# Neural-network predictions for materials that may not exist (not simulated directly)

| compound | symmetry | case | method | result |
|---|---|---|---|---|
| P42/nmc ZrO2(101) on C2/m AlNbO4(110), fit 2 | - | - | ML-r2SCAN+rVV10 with HSE06 band edges | valence band discontinuity ΔEv (positive if higher in the film) -0.11 eV |
| MgBeGe₂As₄ | P2₁ | (201) surface plane | ML-r2SCAN+rVV10 | surface energy per unit area 0.86 J/m2 |